Estimates, from a fitted model

For each compound: ML-estimated lattice thermal conductivity [W/(m K)]; ML-estimated highest optical phonon frequency [THz]
SiBi3SbTe7 = 0.56, 6.93
Ir0.603Rh0.067Te2 = 4.8, 6.29
Na3BSe3 = 0.71, 25.7
CrSnTe3 = 1.5, 7.48
RbYb3Se3 = 2.6, 4.87
Sn4Tm3Zn4 = 3.0, 5.90
Sr0.94Fe4Sb11.9592Co0.1208 = 1.7, 7.41
Dy3InS6 (space group Cmc21) = 2.0, 10.4